Calculated results with some random noise added

| Compound | Symmetry | Case | Functional | Remark | Result |
|---|---|---|---|---|---|
| wurtzite GaN | P63mc | silicon-vacancy pair (Si_Ga–V_Ga) | approximate HSE06 | - | transition level above valence band (0/-1) 0.64 eV |
| Si3N4 | P63/m | arsenic interstitial migration, β-phase, singly negative | approximate r2SCAN | - | migration barrier (along [0 0 1]) 0.55 eV |
| zinc-blende GaAs | - | beryllium-selenium pair (Be_Ga–Se_As) | approximate HSE06 | - | binding energy (positive if they attract) (between neutral defects) 1.92 eV |
| Al2O3 | R-3c | helium interstitial migration, corundum, net charge 0 | approximate r2SCAN | - | migration barrier (in all three dimensions) 2.99 eV |
| bixbyite In2O3 | Ia-3 | carbon-fluorine pair (C_O–F_O) | approximate HSE06 | C_O–F_O(+7) may not be converged; the host may rearrange around C_O–F_O(+5); C_O–F_O(+5) may not be converged | transition level below conduction band (+7/+5) 1.66 eV |
| diamond-cubic Ge | Fd-3m | N on Ge's site next to P on Ge's site | approximate HSE06 | - | binding energy (positive if they attract) (Fermi level at the valence band's top) 0.38 eV |
| sphalerite ZnSe | - | indium-vacancy pair (In_Zn–V_Zn) | approximate HSE06 | - | binding energy (positive if they attract) (Fermi level at mid-gap) 0.65 eV |
| β-Ga2O3 | C2/m | C on O's site next to S on O's site | approximate HSE06 | - | binding energy (positive if they attract) (Fermi level at mid-gap) 0.51 eV |
| ordered Hf0.5Zr0.5O2 | Pc | gallium-tungsten pair (Ga_Hf–W_Hf), ordered alloy structure | approximate HSE06 | a level of Ga_Hf–W_Hf may be missing | transition level above valence band (+1/0) 3.63 eV |
| HfO2 | P21/c | vacancy-assisted diffusion of substitutional scandium on hafnium sites, monoclinic, net charge -5 | approximate r2SCAN | The guest and the vacancy have formal charges of one sign, so they may repel, and be kept together only by the definition | migration barrier (along [0 0 1]) 2.81 eV |
| periclase (MgO) | - | boron-scandium pair (B_Mg–Sc_Mg) | approximate HSE06 | - | transition level below conduction band (0/-1) 0.54 eV |
| alpha-quartz GeO2 | P3121 | oxygen-site sulfur (S_O) | approximate HSE06 | the host may rearrange around S_O(+2) | transition level above valence band (+2/+1) 1.37 eV |